None of the values below was calculated or measured; each is a machine-learned estimate of what the named method would yield. Some random noise has been added.

The estimated r2SCAN+rVV10 data give the relaxed work of separation for Pd(111) on La₂O₃(0001) with boron at a dose of 9.4e14 cm^-2 where the two meet (remark: this method failed a lab check: a work of adhesion's change between two substrates) as 1.8 J/m².
The estimated r2SCAN+rVV10 number for the work of separation after relaxation of In(101) bonded to Ta-terminated Ta₂N(0001) with chlorine at a coverage of 1.08 ML in between (remark: this method has passed no lab check, and failed one on pairs that react) is 0.49 J/m².
The entry for the Pt₃Sn(111)/AlF₃(011̄2) interface after the addition of 2.1e14 sulfur atoms per square centimetre (remark: not checked against measurements) records the estimated r2SCAN relaxed work of separation (cost per unit area of detaching the film, with the impurity on the more favourable face) as about 0.14 J/m².
Estimated r2SCAN+rVV10 relaxed interfacial work of separation for K(110) in contact with Ni₂Si(100) across an interface containing an amount of boron equivalent to 2.17 ML (remark: this method has passed no lab check, and failed one on pairs that react): 1.40 J/m².
As for the Cu₃Au(111)/AlF₃(101̄0) interface with sulfur at an areal density of 8.3 nm^-2 (remark: not checked against measurements), the relaxed work of separation (cost per unit area of detaching the film, with the impurity on the more favourable face) with estimated r2SCAN comes out at 0.0 J/m².
For the interface between Fe(110) and PtCoO₂(112̄0) containing 1.0e15 atoms/cm² of chlorine (remark: not checked against measurements), we find the estimated r2SCAN relaxed separation energy per unit area to be about 0.36 J/m².
